Properties predicted by machine learning for real and hypothetical materials (not simulated directly)

ML-r2SCAN predicts that triclinic KRaNaZrO₄ (P1̄) has an ε_s of 12.6.
ML-PBE0 gives Mg6Si5Ge10O36 (C2/m) an ε_s of 9.9.
ML-r2SCAN+U and HSE06 gives MnTe2As2O5 (Cmcm) an ε_s of 14.9.
ML-r2SCAN gives GdGaO3 (Imma) an ε_s of 27.7.